Q: What does ML-r2SCAN + spin-orbit coupling give for Pa2As3Cl [C2/m]?
A: The valence spin splitting is 0.00 meV.

Task: estimate the ML-r2SCAN + spin-orbit coupling result for Ba3SrCa4O8 [P-1].
Answer: valence spin splitting 0.00 meV

Task: estimate the ML-r2SCAN + spin-orbit coupling result for CsTlI2 [R-3m, #166].
Answer: valence spin splitting 0.00 meV

Task: estimate the ML-r2SCAN + spin-orbit coupling result for HLiHg2Br6 [R-3, #148].
Answer: valence spin splitting 0.00 meV

Q: What does ML-r2SCAN + spin-orbit coupling give for InAlGeF6 [Cm, #8]?
A: The valence spin splitting is 0.96 meV.

Task: estimate the ML-r2SCAN + spin-orbit coupling result for RbKZnF4 [I4mm].
Answer: valence spin splitting 0.04 meV

Task: estimate the ML-r2SCAN + spin-orbit coupling result for Si3W(PO4)6 [R3, #146].
Answer: valence spin splitting 0.59 meV

Q: What does ML-r2SCAN + spin-orbit coupling give for Dy2TeS2 [Pnma]?
A: The valence spin splitting is 0.00 meV.

Q: What does ML-r2SCAN + spin-orbit coupling give for K3SbF8 [C222]?
A: The valence spin splitting is 0.05 meV.

Task: estimate the ML-r2SCAN + spin-orbit coupling result for CsInNpCl6 [P312].
Answer: valence spin splitting 8.17 meV

Task: estimate the ML-r2SCAN + spin-orbit coupling result for ordered Mg0.5Zn0.5F2 [I41/amd, #141].
Answer: valence spin splitting 0.00 meV

Task: estimate the ML-r2SCAN + spin-orbit coupling result for HC4Cl2O3F4 [P21/c, #14].
Answer: valence spin splitting 0.00 meV

Q: What does ML-r2SCAN + spin-orbit coupling give for LiPb2ClO6 [C2/m]?
A: The valence spin splitting is 0.00 meV.

Q: What does ML-r2SCAN + spin-orbit coupling give for C20H14Te2 [C2/c]?
A: The valence spin splitting is 0.00 meV.

Task: estimate the ML-r2SCAN + spin-orbit coupling result for C7H3O2N2Cl [P-1].
Answer: valence spin splitting 0.00 meV

Task: estimate the ML-r2SCAN + spin-orbit coupling result for Y2Sc2Ga2O9 [R3, #146].
Answer: valence spin splitting 3.50 meV

Task: estimate the ML-r2SCAN + spin-orbit coupling result for Pt2SeO3 [C2/m, #12].
Answer: valence spin splitting 0.00 meV

Q: What does ML-r2SCAN + spin-orbit coupling give for Sr3LaAs3 [Pnma, #62]?
A: The valence spin splitting is 0.00 meV.

Task: estimate the ML-r2SCAN + spin-orbit coupling result for In7Sb7PbSe8 [P-1, #2].
Answer: valence spin splitting 0.00 meV

Q: What does ML-r2SCAN + spin-orbit coupling give for KCeF5 [P21/c, #14]?
A: The valence spin splitting is 0.00 meV.

Q: What does ML-r2SCAN + spin-orbit coupling give for (N2H6)(C2O2N8) [P-1, #2]?
A: The valence spin splitting is 0.00 meV.

Q: What does ML-r2SCAN + spin-orbit coupling give for Rb3ScAs2 [Ibam, #72]?
A: The valence spin splitting is 0.00 meV.

Q: What does ML-r2SCAN + spin-orbit coupling give for Li2SiTeS2 [Imm2, #44]?
A: The valence spin splitting is 6.08 meV.

Q: What does ML-r2SCAN + spin-orbit coupling give for KLiHfBr6 [P-31c, #163]?
A: The valence spin splitting is 0.00 meV.